Pb2UPo4I in C2/m by ML-r2SCAN+rVV10 shifted to the HSE06 gap => direct-transition absorption onset at α = 1 × 10⁴ cm⁻¹ 1.18 eV
F5 K2 Nb1 O1 in I4mm by ML-r2SCAN shifted to the HSE06 gap => direct-transition absorption onset at α = 1 × 10⁴ cm⁻¹ 6.51 eV
N3 Se2 Si1 Y3 in R-3 by ML-r2SCAN shifted to the HSE06 gap => direct-transition absorption onset at α = 1 × 10⁴ cm⁻¹ 3.50 eV
KScGeS3 in P21/m by ML-r2SCAN+rVV10 shifted to the HSE06 gap => direct-transition absorption onset at α = 1 × 10⁴ cm⁻¹ 1.81 eV
H6 Ir1 Li1 Sr2 in P-3m1 by ML-r2SCAN shifted to the HSE06 gap => direct-transition absorption onset at α = 1 × 10⁴ cm⁻¹ 2.70 eV
La4FeSb2O10 in P1 by ML-r2SCAN shifted to the HSE06 gap => direct-transition absorption onset at α = 1 × 10⁴ cm⁻¹ 2.65 eV
Cu2 Li2 O3 in P4_32_12 by ML-r2SCAN shifted to the HSE06 gap => direct-transition absorption onset at α = 1 × 10⁴ cm⁻¹ 3.41 eV
Si12Br22Er2O23 in P1 by ML-r2SCAN+rVV10 shifted to the HSE06 gap => direct-transition absorption onset at α = 1 × 10⁴ cm⁻¹ 3.76 eV
I8 Ru1 Ti1 in I4/mmm by ML-r2SCAN+rVV10 shifted to the HSE06 gap => direct-transition absorption onset at α = 1 × 10⁴ cm⁻¹ 1.26 eV
F4 Mg1 Ni1 in Cmmm by ML-r2SCAN+U+rVV10 shifted to the HSE06 gap => direct-transition absorption onset at α = 1 × 10⁴ cm⁻¹ 6.87 eV
Br4 Mn1 Sr1 in C2 by ML-r2SCAN+rVV10 shifted to the HSE06 gap => direct-transition absorption onset at α = 1 × 10⁴ cm⁻¹ 5.09 eV
Ag1 As2 Au1 Na4 in C2/m by ML-r2SCAN shifted to the HSE06 gap => direct-transition absorption onset at α = 1 × 10⁴ cm⁻¹ 1.21 eV
Ba1 Ce2 S8 Sb2 in Cc by ML-r2SCAN+rVV10 shifted to the HSE06 gap => direct-transition absorption onset at α = 1 × 10⁴ cm⁻¹ 2.50 eV
As4 Hf3 Pt3 in I-43d by ML-r2SCAN shifted to the HSE06 gap => direct-transition absorption onset at α = 1 × 10⁴ cm⁻¹ 1.62 eV
Sr2Zr7O16 in R-3 by ML-r2SCAN shifted to the HSE06 gap => direct-transition absorption onset at α = 1 × 10⁴ cm⁻¹ 5.85 eV
Bi2 F2 Na2 O9 Se3 in Cm by ML-r2SCAN shifted to the HSE06 gap+SOC => direct-transition absorption onset at α = 1 × 10⁴ cm⁻¹ 4.20 eV
Ga1 P1 S1 Se3 in P-1 by ML-r2SCAN+rVV10 shifted to the HSE06 gap => direct-transition absorption onset at α = 1 × 10⁴ cm⁻¹ 2.88 eV
Ba2 Li1 N4 Tc1 in Pmn2_1 by ML-r2SCAN shifted to the HSE06 gap => direct-transition absorption onset at α = 1 × 10⁴ cm⁻¹ 2.76 eV
F1 Mg5 N6 O1 in P2_1 by ML-r2SCAN+rVV10 shifted to the HSE06 gap => direct-transition absorption onset at α = 1 × 10⁴ cm⁻¹ 1.55 eV
B6 Ni3 O24 Sb4 Ti3 in P2/c by ML-r2SCAN shifted to the HSE06 gap => direct-transition absorption onset at α = 1 × 10⁴ cm⁻¹ 3.66 eV
Li2CdSnS4 in Pmn21 by ML-r2SCAN+rVV10 shifted to the HSE06 gap => direct-transition absorption onset at α = 1 × 10⁴ cm⁻¹ 3.11 eV
Ge1 O1 in I4/m by ML-r2SCAN+rVV10 shifted to the HSE06 gap => direct-transition absorption onset at α = 1 × 10⁴ cm⁻¹ 2.80 eV
Br6 Ca1 Rb2 Sn1 in R-3 by ML-r2SCAN+rVV10 shifted to the HSE06 gap => direct-transition absorption onset at α = 1 × 10⁴ cm⁻¹ 4.02 eV
Co1 O3 Tb1 in P-42_1c by ML-r2SCAN+U shifted to the HSE06 gap => direct-transition absorption onset at α = 1 × 10⁴ cm⁻¹ 3.15 eV
Lu1 O6 Sc1 W1 in P-31c by ML-r2SCAN shifted to the HSE06 gap => direct-transition absorption onset at α = 1 × 10⁴ cm⁻¹ 4.77 eV
Au1 B6 Ga1 O18 Sr6 in R-3 by ML-r2SCAN shifted to the HSE06 gap+SOC => direct-transition absorption onset at α = 1 × 10⁴ cm⁻¹ 3.10 eV
Tl2(InO2)(InO3) in Ima2 by ML-r2SCAN shifted to the HSE06 gap => direct-transition absorption onset at α = 1 × 10⁴ cm⁻¹ 1.76 eV
Ga2 Hg1 Te4 in I-42m by ML-r2SCAN shifted to the HSE06 gap => direct-transition absorption onset at α = 1 × 10⁴ cm⁻¹ 1.25 eV
Bi4 S16 Sb2 W3 in P2_1/m by ML-r2SCAN+rVV10 shifted to the HSE06 gap => direct-transition absorption onset at α = 1 × 10⁴ cm⁻¹ 1.53 eV
C2 Cl4 S2 in P2_1/c by ML-r2SCAN+rVV10 shifted to the HSE06 gap => direct-transition absorption onset at α = 1 × 10⁴ cm⁻¹ 4.36 eV
F7 K2 Ni1 V1 in Imma by ML-r2SCAN+U shifted to the HSE06 gap => direct-transition absorption onset at α = 1 × 10⁴ cm⁻¹ 5.24 eV
Mn1 Na1 O4 in P2_1/c by ML-r2SCAN shifted to the HSE06 gap => direct-transition absorption onset at α = 1 × 10⁴ cm⁻¹ 3.17 eV